Machine-learning estimates, not calculations

Crystal; Functional; Remark; Result
I4/mmm Hf3Te2(001) on P63/mmc Sc2O2S(0001); estimated r2SCAN+rVV10; this method failed a lab check: work of separation; ideal work of separation (W_sep) 0.29 J/m2
α-MoB-type MoB(110)/Sc(0001) interface; estimated r2SCAN+rVV10; this method has passed no lab check, and failed one on pairs that react; separation work 4.04 J/m2
rhombohedral GeTe(11-20)/BeO(10-10); estimated r2SCAN+rVV10; -; ideal work of separation (W_sep) 0.42 J/m2
PtSn2(111)/Ti2N(110); estimated r2SCAN+rVV10; -; ideal work of separation (W_sep) 2.88 J/m2
Sc-terminated aluminium diboride-type ScB2(11−21)/Y(0001) interface; estimated r2SCAN+rVV10; this method has passed no lab check, and failed one on pairs that react; separation work 2.13 J/m2
InTe(100)/Cu2HgSiTe4(110); estimated r2SCAN+rVV10; this method failed a lab check: work of separation; ideal work of separation (W_sep) 0.45 J/m2
Tl2O(0001)/Zr2N2S(0001); estimated r2SCAN+rVV10; -; ideal work of separation (W_sep) 0.65 J/m2
TmIn3(100)/Pt(111); estimated r2SCAN+rVV10; -; ideal work of separation (W_sep) 3.95 J/m2
Sc3InN(100)/CaBr2(010); estimated r2SCAN+rVV10; this method failed a lab check: work of separation; ideal work of separation (W_sep) 0.63 J/m2
Yb(111)/Ca3AsN(100); estimated r2SCAN+rVV10; this method failed a lab check: work of separation; ideal work of separation (W_sep) 0.95 J/m2
NaHF2(01-12)/SiO2(001) [I-42d]; estimated r2SCAN+rVV10; -; ideal work of separation (W_sep) 1.93 J/m2
Nb2B3(010)/SnS(100); estimated r2SCAN+rVV10; this method failed a lab check: work of separation; ideal work of separation (W_sep) 2.33 J/m2
Nb3Pt(111)/Sr3GaN3(0001); estimated r2SCAN+rVV10; this method failed a lab check: work of separation; ideal work of separation (W_sep) 3.38 J/m2
Bi2Te3(0001)/RuTe2(111); estimated r2SCAN+rVV10; -; ideal work of separation (W_sep) 0.43 J/m2
Ca3SnO(110)/ZnSiN2(010); estimated r2SCAN+rVV10; -; ideal work of separation (W_sep) 1.27 J/m2
Fm-3m Ni(100) on I41/amd Sn(101); estimated r2SCAN+rVV10; -; ideal work of separation (W_sep) 3.18 J/m2